Machine-learning estimates, not calculations

cubic NiAl(111)/tetragonal Nb<sub>5</sub>Se<sub>4</sub>(110) junction
functional: estimated r2SCAN+rVV10
work of separation: 1.9 J/m²

Pm-3m TlCl(110) on Fm-3m LiF(100)
functional: estimated r2SCAN+rVV10
work of separation: 0.3 J/m²

P6422 TaSi2(0001) on P42/mnm MoO2(100)
functional: estimated r2SCAN+rVV10
work of separation: 2.05 J/m²

Immm Nb3B4(001) on Cmmm Ta5B6(010)
functional: estimated r2SCAN+rVV10
work of separation: 6.29 J/m²

cubic Li(100)/hexagonal Nb<sub>3</sub>S<sub>4</sub>(10-10) junction
functional: estimated r2SCAN+rVV10
work of separation: 1.62 J/m²

Fm-3m Pt(111) on Fm-3m VH2(110)
functional: estimated r2SCAN+rVV10
work of separation: 3.89 J/m²

P6222 NbGe2(10-11) on Pna21 CdP2(100)
functional: estimated r2SCAN+rVV10
remark: this method failed a lab check: work of separation
work of separation: 1.31 J/m²

orthorhombic Zr<sub>3</sub>AlN(001)/triclinic In<sub>4</sub>Sn<sub>3</sub>O<sub>12</sub>(100) junction
functional: estimated r2SCAN+rVV10
remark: this method failed a lab check: work of separation
work of separation: 3.51 J/m²